Properties predicted by machine learning for known or invented materials.

ML-DFT-r2SCAN predicts that Cu6Zn2Ge (P-1) has a predicted band gap of 0.00 eV.
ML-r2SCAN+rVV10 gives 1L-PtSe2 in contact with TiSe2 an unrelaxed separation energy per unit area of 0.28 J m-2.